Estimated by a model fitted to DFT

Within estimated r2SCAN, S hopping between interstitial positions in 4H-silicon carbide (2- charge state) is found to have a migration barrier of 1.64 eV. Mn hopping between interstitial positions in θ-alumina (1+ charge state) was studied in ML-predicted r2SCAN, where its migration barrier equals 0.35 eV.